At the ML-HSE06 level, triclinic GaAc<sub>2</sub>TeH<sub>2</sub>Se<sub>2</sub> (#2) shows an estimated energy gap of 2.28 eV.